Source of all values: a machine-learned model estimating the named method's output, not calculations or measurements. Some random noise has been added.

For the Ni–Pt complex (Ni_Zr–Pt_i) in monoclinic ZrO2 (P21/c), ML-predicted HSE06 hybrid DFT gives the pairing energy (neutral pair from neutral constituents, positive = bound) as 5.5 eV.
In the case of the Hf–vacancy complex (Hf_Ga–V_N) in wurtzite GaN (P6_3mc, No. 186), the E_b for neutral defects (isolated defects minus complex) from ML-predicted HSE06 hybrid DFT is about 0.9 eV.
For S on a host lattice site at the interface of Si(110) with an overlayer of Hf2Cu (relaxed from COD 1524980) (remark: an idealized interface), the ML-predicted r2SCAN meta-GGA interface segregation energy (lowest-energy interface site minus semiconductor bulk site) is about -3.2 eV.
The short answer is that the ML-predicted r2SCAN meta-GGA best-site segregation energy for one Fe atom in an interstitial position at the boundary between Si(001) and a film of PtGe2 (remark: an idealized interface) is -1.90 eV.
The binding energy (neutral pair from neutral constituents, isolated defects minus complex) obtained with ML-predicted HSE06 hybrid DFT for a Ga–Si defect pair (Ga_{Ge}–Si_{Ge}) in germanium is about -0.1 eV.
In this work, the dopant segregation energy (positive if the dopant prefers the semiconductor interior to every interface site) for the Ni3Ge/Si(001) heterointerface hosting interstitial Zr (remark: an idealized interface) at the ML-predicted r2SCAN meta-GGA level is about -3.1 eV.
Entry for the interface between Cr(110) and TiN(110) containing 5.3e14 Mn atoms per square centimetre (remark: this method has passed no lab check, and failed one on pairs that react): ML-predicted r²SCAN+rVV10 relaxed film-substrate work of separation = about 4.6 J m⁻².
For a system consisting of Pt(001) on Pd-terminated PdCoO2(0001) with B at 1 monolayer coverage where the two meet (remark: not checked against measurements), the ML-predicted r2SCAN meta-GGA relaxed work of adhesion is 3.4 J m⁻².
Question: For the 1NN complex of Sb substituting for Mo with Ni at a site normally held by Te in MoTe2 monolayer, what is the binding energy (energy released when two neutral defects form a neutral pair) in ML-predicted HSE06 hybrid DFT? Answer: about 2.28 eV.
With exchange and correlation described by ML-predicted HSE06 hybrid DFT, the pair binding energy (positive if bound) for neutral pair from neutral constituents for a vacancy–Y defect pair (Vac_Ge–Y_Si) in zinc-blende SiGe (long-range-ordered alloy) is 3.1 eV.
Using ML-predicted HSE06 hybrid DFT, we find that the binding energy (positive if they attract) (between neutral defects) for a defect pair of a P atom occupying a Cd lattice site and interstitial Ni in zinc-blende CdTe (F-43m) is 1.7 eV.
Within ML-predicted HSE06 hybrid DFT, the binding energy (positive if they attract) (between neutral defects) for the Ru(i)–Li(i) pair in diamond-cubic Ge comes to about 1.29 eV.
[ML-predicted r2SCAN meta-GGA] The dopant segregation energy (positive if the dopant prefers the semiconductor interior to every interface site) for a single B atom replacing Si sitting between the Pd film and the Si(111) surface (remark: an idealized interface) is about -0.8 eV.
